Approximate values from a learned model for materials that may not exist (not calculations):

We ran ML-r²SCAN+U on Ni₂O₈PtU (space group No. 65) and found that its Poisson's ratio is 0.332.
When HfN₄O₁₄Te (space group No. 11) is calculated with ML-r²SCAN+rVV10, the Poisson's ratio is 0.297.
When Ge₄IrNi₃Zr₂ (space group No. 160) is calculated with ML-DFT-r2SCAN, the Poisson's ratio is 0.329.
We ran ML-DFT-r2SCAN on Mg2Ti2Co5Cu (space group Amm2) and found that its Poisson's ratio is 0.273.